Surrogate-model predictions

baddeleyite-type HfO2, complex of an interstitial N atom and an interstitial N atom
functional: ML-HSE06
remark: shallow levels aren't counted
(0/2−) level's depth below the conduction band minimum: 2.51 eV

BN (space group F-43m), complex of a Si substitutional on B and a C substitutional on N
functional: ML-estimated HSE06
remark: shallow levels aren't counted
(1+/0) level's depth below the conduction band minimum: 5.53 eV

4H-CSi, complex of a Si monovacancy and a Li substitutional on C
functional: estimated HSE06
remark: shallow levels aren't counted
(1+/0) level's depth below the conduction band minimum: 2.02 eV

corundum (Al2O3), complex of a Na substitutional on Al and a C substitutional on O
functional: surrogate HSE06
remark: shallow levels aren't counted
(1+/0) level's depth below the conduction band minimum: 5.07 eV

bixbyite In2O3 (space group Ia-3), Li on In's site next to Zn on In's site
functional: ML-predicted HSE06
remark: shallow levels aren't counted
(2+/1+) level's depth below the conduction band minimum: 2.58 eV

zincblende AlAs, complex of an interstitial H atom and an interstitial Cu atom
functional: ML-HSE06
remark: shallow levels aren't counted
(2+/0) level's depth below the conduction band minimum: 1.59 eV

baddeleyite (O2Zr), complex of a Ge substitutional on Zr and a Ba substitutional on Zr
functional: ML-predicted HSE06
remark: shallow levels aren't counted
(0/2−) level's depth below the conduction band minimum: 3.36 eV

sinoite (N2OSi2), complex of a Ta substitutional on Si and a Sr substitutional on Si
functional: ML-HSE06
remark: shallow levels aren't counted
(1−/2−) level's depth below the conduction band minimum: 1.06 eV

zincblende SZn (space group F-43m), complex of a Ti substitutional on Zn and an O substitutional on S
functional: ML-HSE06
remark: shallow levels aren't counted
(0/1−) level's depth below the conduction band minimum: 0.08 eV

zircon-type HfO4Si, complex of a N substitutional on O and a La substitutional on Hf
functional: ML-HSE06
remark: shallow levels aren't counted
(1−/2−) level's depth below the conduction band minimum: 3.88 eV

beta-N4Si3, complex of an interstitial O atom and an interstitial Mn atom
functional: surrogate HSE06
remark: shallow levels aren't counted
(1−/2−) level's depth below the conduction band minimum: 1.11 eV

diamond cubic Si (space group Fd-3m), interstitial Cu next to interstitial Mn
functional: ML-predicted HSE06
remark: shallow levels aren't counted
(1+/0) level's depth below the conduction band minimum: 0.44 eV